Calculated results with some random noise added

indium gallium zinc oxide in P2/m, Vac_In-Ga_Zn associate, an ordered alloy / approximate HSE (remark: Ga_Zn–v_In(+2) can rearrange into a lower defect; the host may rearrange around Ga_Zn–v_In(+2); a lower state of Ga_Zn–v_In(+2) may be missing; Ga_Zn–v_In can rearrange into a lower defect; the host may rearrange around v_In(0)) / binding energy E_b (Fermi energy at the valence band edge, > 0 is attractive) 0.75 eV
ordered zincblende Si0.5Ge0.5, vanadium interstitial migration, charge state +2, unpaired electrons: 3 / approximate HSE / migration barrier for 3D percolation 1.33 eV
alpha-aluminum(III) oxide, Ge_Al-Ca_Al associate / approximate HSE / (2+/1+) defect level below the bottom of the conduction band 7.81 eV
wurtzite GaN in P63mc, Ca on Ga's site next to interstitial H / approximate HSE / binding energy E_b (Fermi energy at the valence band edge, > 0 is attractive) 1.56 eV
monoclinic ZrO2 in P21/c, Cl on O's site next to a vacancy of Zr / approximate HSE (remark: Cl_O–v_Zr(+1) can rearrange into a lower defect; the host may rearrange around Cl_O–v_Zr(+1); Cl_O–v_Zr can rearrange into a lower defect; the host may rearrange around v_Zr(0); v_Zr can rearrange into a lower defect) / binding energy E_b ((Cl_O-Vac_Zr)^1+ formed from Cl_O^1+ + Vac_Zr^0, > 0 is attractive) 2.24 eV
alpha-quartz silicon(IV) oxide, O_i-Ge_Si associate / approximate HSE / binding energy E_b (Fermi energy at the conduction band edge, > 0 is attractive) 0.05 eV
aluminium nitride, Vac_Al-Ge_Al associate / approximate HSE (remark: v_Al can rearrange into a lower defect) / binding energy E_b ((Ge_Al-Vac_Al)^1+ formed from Ge_Al^1+ + Vac_Al^0, > 0 is attractive) 0.12 eV
o-hafnium(IV) oxide in Pca21, Si_Hf-La_Hf associate / approximate HSE / binding energy E_b (Fermi energy at mid-gap, > 0 is attractive) 0.86 eV
hexagonal lanthanum sesquioxide, Vac_La-Al_La associate / approximate HSE (remark: the host may rearrange around Al_La–v_La(-1); Al_La–v_La can rearrange into a lower defect; the host may rearrange around v_La(-1)) / binding energy E_b ((Al_La-Vac_La)^1- formed from Al_La^0 + Vac_La^1-, > 0 is attractive) 0.82 eV
cubic yttrium sesquioxide, Si_Y-Ca_Y associate / approximate HSE / (1+/0) defect level above the top of the valence band 1.1 eV
4H-carborundum in P63mc, O_i-Al_Si associate / approximate HSE / (0/1−) defect level below the bottom of the conduction band 1.78 eV
CuAu-I ordered In0.5Ga0.5As, Zn_Ga-Te_As associate, an ordered alloy / approximate HSE / binding energy E_b ((Te_As-Zn_Ga)^0 formed from Te_As^1+ + Zn_Ga^1-, > 0 is attractive) 0.2 eV
alpha-quartz GeO2 in P3121, F on O's site next to a vacancy of O / approximate HSE / binding energy E_b ((F_O-Vac_O)^1+ formed from F_O^1+ + Vac_O^0, > 0 is attractive) 0.1 eV
beta-Ga2O3 in C2/m, Ca on Ga's site next to N on O's site / approximate HSE / binding energy E_b ((Ca_Ga-N_O)^1- formed from Ca_Ga^1- + N_O^0, > 0 is attractive) -1.06 eV
fluorite-type calcium difluoride, calcium-vacancy-assisted migration of calcium-site indium, charge state -1 / approximate HSE / migration barrier for 3D percolation 2.23 eV
c-diindium trioxide, Ga_In-Ga_In associate / approximate HSE / binding energy E_b (neutral defects, > 0 is attractive) -0.32 eV